| compound | theory | remark | volumetric mass density [g/cc] |
|---|---|---|---|
| amorphous Ti63Si17Hf12Ta8 oxide | ML-r2SCAN+rVV10 | a learned potential made the glass | 4.68 |
| amorphous TiBC (atomic ratio Ti:B:C = 10:17:73) | ML-r²SCAN | a learned potential made the glass | 4.41 |
| amorphous La–P–Si–O (15.8 at.% La, 10.3 at.% P, 8.2 at.% Si and 65.8 at.% O) | ML-r2SCAN+rVV10 | a learned potential made the glass | 4.50 |
| amorphous AsSbTeSe (atomic ratio As:Sb:Te:Se = 8:30:53:9) | ML-r2SCAN+rVV10 | a learned potential made the glass | 5.72 |
| amorphous Te–Pb–O (20.9 at.% Te, 18.6 at.% Pb and 60.5 at.% O) | ML-r2SCAN+rVV10 | a learned potential made the glass | 6.85 |
| amorphous Ba–Ga–Te–O (16.8 at.% Ba, 12.3 at.% Ga, 11.9 at.% Te and 59 at.% O) | ML-r2SCAN+rVV10 | a learned potential made the glass | 5.23 |
| amorphous Mg63Cu23Si14 oxide | ML-r2SCAN+rVV10 | a learned potential made the glass | 3.47 |
| amorphous Ga81Si19 oxide | ML-r2SCAN+rVV10 | a learned potential made the glass | 4.54 |